Surrogate-model predictions

Formula  Symmetry  System  Functional  Remark  Result
α-Al2O3  -  B on the Al sublattice and Cl occupying one O site side by side  ML-predicted HSE06  -  neutral binding energy 2.55 eV
bulk hexagonal BN  -  F atom occupying a N site paired with Sn substituting for B  ML-predicted HSE06  -  binding energy (positive if they attract) (between neutral defects) 3.8 eV
MgO  Fm-3m  complex of the K_i defect and a single Sc atom replacing Mg at nearest-neighbour separation  surrogate HSE06  shallow levels aren't counted  thermodynamic charge transition level (+1/0) from the valence band 6.17 eV
o-HfO2  Pca21  nearest-neighbor pair of a Na interstitial and substitutional Hf on the O sublattice  ML-estimated HSE06  shallow levels aren't counted  location of ε(-1/-3) above the valence band edge 5.67 eV
diamond cubic Si  Fd-3m  nearest-neighbour pair of Mg substituting for Si and Cl at an interstitial site  estimated HSE06  shallow levels aren't counted  charge transition level (+1/0) below the conduction band minimum 0.79 eV
zircon-type HfSiO4  -  P on Si's site next to W on Si's site  surrogate HSE06  -  binding energy (positive if they attract) (Fermi level at the conduction band's bottom) -1.64 eV
anatase TiO2  -  Br_O-Cl_O complex  surrogate HSE06  shallow levels aren't counted  ε(+8/+6) − E_V 0.51 eV
wurtzite ZnO  -  -3 state of the interstitial N atom  ML-HSE06  -  rate-limiting migration barrier 1.61 eV
ZrSiO4  -  mobile interstitial Ge in charge state +2, zircon-type  surrogate r2SCAN  -  migration energy 0.57 eV
HfZrO4  Pc  nearest-neighbour pair of F on the O sublattice and a single Zn atom replacing Hf, an ordered alloy  ML-predicted HSE06  shallow levels aren't counted  transition level below conduction band (-1/-3) 0.34 eV
Ge  -  Cd on the Ge site paired with a Ge vacancy carrying total charge 0, diamond-cubic  surrogate r2SCAN  -  diffusion barrier 1.27 eV
β-Ga2O3  -  Sc replacing a Ga atom beside Fe in place of one Ga atom  ML-estimated HSE06  -  fixed-charge binding energy for Fe_Ga(+1) + Sc_Ga(0) → Fe_Ga–Sc_Ga(+1) 0.11 eV
TiN  Fm-3m  Re_N + V_N complex, rock-salt  ML-r2SCAN  -  long-range migration barrier 3.79 eV
w-AlN  -  Ni on Al's site next to interstitial N  surrogate HSE06  -  binding energy for Ni_Al(-1) + N_i(-1) → Ni_Al–N_i(-2) 0.17 eV
sinoite (Si2N2O)  -  complex of fluorine at a nitrogen site and titanium at a silicon site  estimated HSE06  shallow levels aren't counted  ε(-2/-3) − E_V 6.12 eV
cubic Sc2O3  -  Be interstitial in the first coordination shell of P at a site normally held by Sc  ML-predicted HSE06  shallow levels aren't counted  transition level above valence band (+2/0) 4.05 eV
α-BeO  -  Ga_Be substitutional defect immediately neighbouring a single B atom replacing Be  surrogate HSE06  shallow levels aren't counted  E(-3/-4) − E_VBM 8.92 eV
4H-SiC  -  Bi on C's site next to Nb on Si's site  ML-estimated HSE06  -  pair binding energy (Bi_C(-1) + Nb_Si(-1) → Bi_C–Nb_Si(-2)) 0.66 eV
AlAs  F-43m  0 state of mobile interstitial Sn, zinc-blende  ML-predicted r2SCAN  -  activation energy for migration 1.06 eV
garnet Y3Al5O12  -  S in interstitial configuration with charge +2  ML-r2SCAN  -  long-range migration barrier 1.25 eV
wurtzite GaN  -  P_Ga-Si_Ga complex  surrogate HSE06  -  energy gain upon P_Ga(0) + Si_Ga(+1) → P_Ga–Si_Ga(+1) 0.33 eV
cubic BAs  F-43m  complex of F replacing an As atom and K on the B site  ML-HSE06  -  fixed-charge binding energy (q = -1) 3.53 eV
2H-MoS2  -  Sc at a site normally held by Mo as a nearest neighbour of the Se_S substitutional defect  estimated HSE06  -  defect-pair binding energy for Sc_Mo(-1) + Se_S(0) → Sc_Mo–Se_S(-1) 0.02 eV
InGaZnO4  P2/m  Re on In's site next to a vacancy of O, an ordered alloy  estimated HSE06  -  neutral complex dissociation energy 0.28 eV